Crystal; Space group; Method; Remark; Estimated derivative of the band gap with respect to ln V [eV]
lead bromofluoride; P21/c; ML-DFT (r2SCAN); -; 1.38
BaZnW2O8; P-3m1; ML-DFT (r2SCAN); -; 0.11
Zn2MnSrTe2S2; C2; ML-DFT (r2SCAN); -; 1.37
AlZn3CoTe2O8; R3; ML-DFT (r2SCAN); -; 1.47
Ag2CoGeO4; Pc; ML-r2SCAN+U; -; 0.07
C9H20ClO3PV; P-1; ML-r2SCAN+rVV10; -; -0.09
La3GdLu8Al20O48; Cc; ML-DFT (r2SCAN); -; -2.65
BiSnBr6; P-1; ML-DFT (r2SCAN); -; 1.02
CaHfV2O8; I-4m2; ML-DFT (r2SCAN); -; -1.04
C14H12Sn3N2O12; P-1; ML-r2SCAN+rVV10; -; 3.50
MgMnTe2O7; C2; ML-r2SCAN+U; -; 2.65
calcium selenite; Pca21; ML-r2SCAN+rVV10; -; 1.08
sodium peroxide; Pnma; ML-DFT (r2SCAN); -; -2.92
MgGa2Te4; Cccm; ML-r2SCAN+rVV10; -; 1.85
Rb(PF6)2; Cmc21; ML-r2SCAN+rVV10; -; 0.21
KSiTaO5; C2/c; ML-DFT (r2SCAN); -; -3.25
K3O2(CO3)2; P21/c; ML-DFT (r2SCAN); -; -0.01
C40H24CrN6O6; P-1; ML-r2SCAN+rVV10; -; 0.39
MgPdPt2O6; Cmmm; ML-DFT (r2SCAN); -; -3.28
HoAgTeS; P3m1; ML-DFT (r2SCAN); 4f levels left out; 1.50
GeSr2O4; Cmcm; ML-r2SCAN+U; -; -4.74
Hf2GeS4O3; Pmn21; ML-r2SCAN+rVV10; -; 1.38
NaTaFeRhO6; P-1; ML-DFT (r2SCAN); -; -1.30
CuSc3O5; C2/c; ML-DFT (r2SCAN); -; -0.37
PtGe(SO4)2; Pbam; ML-DFT (r2SCAN); -; -0.30
MnRhF6; P-31c; ML-DFT (r2SCAN); -; -0.07
ZnInGaSe2O2; I4/mmm; ML-DFT (r2SCAN); -; -4.84
C10H23NOZn; P-1; ML-DFT (r2SCAN); -; -2.32
Na2GaAlSe4; I-4; ML-r2SCAN+rVV10; -; -3.04
Ag3TaSe4; P-43m; ML-DFT (r2SCAN); -; -0.67
NaMnAlV3CrO10; Pm; ML-r2SCAN+U; -; 1.23
Ca2Cu4Ni3O9; C2/c; ML-r2SCAN+U; -; 0.26